Calculated results with some random noise added

With approximate HSE06, we obtain for interstitial O beside B substituting for C in 4H-SiC a +2/+1 ionization level above the VBM of 0.35 eV. Calculations on the Ti_Hf-O_i complex in baddeleyite-type HfO2 with approximate HSE06 yield a position of the +1/0 level above the VBM of 0.81 eV.